# Estimates from a network trained on simulations for materials that may not exist

Crystal; Theory; Remark; VBO (first layer relative to the second layer) [eV]
Al0.5Ga0.5As0.625Sb0.375/Ge heterojunction on a (001) GaSb substrate; ML-HSE06 with spin–orbit coupling; this method failed a lab check; -0.55
Ga0.0625In0.9375As/GaP heterojunction on a (001) GaP substrate; ML-HSE06 with spin–orbit coupling; this method failed a lab check; 1.00
Hg0.3125Zn0.6875S0.1875Se0.8125/In0.4375Ga0.5625As0.8125P0.1875 heterojunction on a (110) Al0.375Ga0.625P substrate; ML-HSE06 with spin–orbit coupling; this method failed a lab check; -0.70
Mg0.625Hg0.375S/Al0.8125In0.1875As heterojunction on a (001) InP substrate; ML-HSE06 with spin–orbit coupling; this method failed a lab check; -1.15
Ga0.125Al0.875As/Ga0.75Al0.25As heterojunction on a (001) GaAs substrate; ML-HSE06 with spin–orbit coupling; this method failed a lab check; -0.37
Cd0.5Zn0.5Se/In0.6875Ga0.3125As0.5P0.5 heterojunction on a (001) GaAs substrate; ML-HSE06 with spin–orbit coupling; this method failed a lab check; -0.66
Al0.9375Ga0.0625As0.375Sb0.625/In0.375Al0.625As0.5Sb0.5 on GaSb(001); ML-HSE06 with spin–orbit coupling; this method failed a lab check; 0.01
In0.25Ga0.75As0.0625Sb0.9375/In0.5Al0.5As0.0625P0.9375 on InP(001); ML-HSE06 with spin–orbit coupling; this method failed a lab check; 1.42
Ga0.375Al0.625As/GaP0.1875As0.8125 heterojunction on a (110) AlAs substrate; ML-HSE06 with spin–orbit coupling; this method failed a lab check; -0.32
Si/Ge0.1875Si0.8125 heterojunction on a (001) Si0.25Ge0.75 substrate; ML-HSE06 with spin–orbit coupling; this method failed a lab check; -0.09
In0.4375Ga0.5625As0.9375Sb0.0625/Al0.625In0.375As heterojunction on a (001) InAs substrate; ML-HSE06 with spin–orbit coupling; this method failed a lab check; 0.33
Cd0.9375Hg0.0625S/InP0.625As0.375 heterojunction on a (001) Hg0.0625Cd0.9375S substrate; ML-HSE06 with spin–orbit coupling; this method failed a lab check; -1.11